MnPdTeO<sub>6</sub> in #163 / ML-r2SCAN+U and HSE06 / static dielectric constant: 11.4
FeSb<sub>2</sub>O<sub>4</sub> in #135 / ML-r2SCAN+U (remark: without LO-TO splitting) / highest-frequency Γ mode without LO–TO splitting: 720 cm^-1
cubic BaSe(100)/cubic BaO(100) interface / ML-r2SCAN+rVV10 (remark: this method failed a lab check) / ideal work of separation (W<sub>sep</sub>): 0.48 J m⁻²
PdPt<sub>2</sub>Te<sub>2</sub> in #2, (001)-oriented surface / ML-r2SCAN+rVV10 / surface energy γ: 0.53 J m⁻²
Th<sub>2</sub>SnO<sub>5</sub> in #11 / ML-r2SCAN / static dielectric constant: 25.1
HgSH in #14 / ML-r2SCAN and r2SCAN+rVV10 / static dielectric constant: 11.6
SrAl2O4 in Pnma, O vacancy / ML-r2SCAN with HSE06 band edges (remark: further charges may be stable) / E(+/0) - E<sub>VBM</sub>: 4.26 eV
MnCo5Pt4 in P21/m, (001) surface / ML-RPBE / RPBE adsorption energy of H: -0.19 eV
Tl<sub>3</sub>Co(NO<sub>2</sub>)<sub>6</sub> in #202 / ML-r2SCAN+U / shear modulus μ: 11.3 GPa
amorphous tin indium zirconium silicon oxide (Sn<sub>0.48</sub>In<sub>0.24</sub>Zr<sub>0.14</sub>Si<sub>0.14</sub>O<sub>1.88</sub>) / ML-r2SCAN+rVV10 (remark: a learned potential made the glass) / density ρ: 5.92 g/cm³
CuCd<sub>3</sub>F<sub>8</sub> in #55 / ML-r2SCAN+rVV10 / enthalpy of formation: -2.32 eV per atom
amorphous Te-Se-P (30 at.% Se and 11 at.% P, balance Te) / ML-r2SCAN+rVV10 (remark: a learned potential made the glass) / density ρ: 5.09 g/cm³
B3H10Cl2N2Pd in Pbcm / ML-r2SCAN+rVV10 / effective mass (holes): 3.6 m_e
ScNi2Ga on ZnO(10-10) / ML-r2SCAN / interface energy: -2.12 J m⁻²
Au<sub>3</sub>Pt–Al<sub>2</sub>O<sub>3</sub> interface, with 7 O/nm² at the interface / ML-r2SCAN (remark: a learned potential made the glass) / rigid work of separation: 2.02 J m⁻²
CuS<sub>2</sub>/Si(111) Schottky junction, with interfacial In / ML-r2SCAN with HSE06 band edges (remark: this method failed a lab check) / E<sub>c</sub> − E<sub>F</sub> at the interface: 0.38 eV